Estimates, from a fitted model

ML-estimated highest Raman-active frequency [THz]
Sr2Fe0.6Ni0.4TeO6 | 23
Mg<sub>0.8</sub>Mn<sub>2.2</sub>O<sub>4</sub> | 21
P<sub>0.7</sub>Sn<sub>0.3</sub> | 12
KNSO | 44
Rb<sub>2</sub>Hf<sub>0.992</sub>Ru<sub>0.008</sub>Cl<sub>6</sub> | 9.7
Na2Ho2Ti3O10 | 25
ZnN<sub>3</sub> | 65
Ca<sub>2.9</sub>Er<sub>1.1</sub>Bi<sub>3</sub> | 5.9
Rb<sub>2</sub>PtBr<sub>6</sub> | 7.1
H5C5N4Br | 100
Ba2Fe0.582Mn0.388Te0.89O6 | 22
NaFeN | 20
LaB<sub>2</sub>Sb<sub>2</sub>As<sub>2</sub>Ir<sub>4</sub> | 18
Sr<sub>2</sub>ScAlO<sub>5</sub> (No. 46) | 25
Co<sub>2</sub>ZnSnS<sub>4</sub> | 11
CeGeTe4 | 6.6
LiVOF<sub>4</sub> | 30
LiLaS<sub>2</sub> | 10
TiLaO<sub>3</sub>F (No. 190) | 25
KNa<sub>3</sub>BSnAs<sub>3</sub> | 24
BaHO<sub>2</sub> | 88
LaFe<sub>3</sub>(GaO<sub>3</sub>)<sub>4</sub> | 22
Mn<sub>2</sub>SiSnSe<sub>4</sub>S<sub>2</sub> | 16
Eu1 I8 Sc2 | 6.6
Cr<sub>2</sub>AuSe<sub>4</sub> | 8.4
Rb<sub>8</sub>Zn<sub>3</sub>O<sub>7</sub> | 17
RbTa(SiO<sub>3</sub>)<sub>3</sub> | 35
C2 Ho1 Na1 O6 | 45
Cu1.87Mn0.43Fe0.63Al0.07BO5 | 34
La4MgS6O | 12
Rb2HgC4O4 | 59
Na6Gd2Se3O12 | 23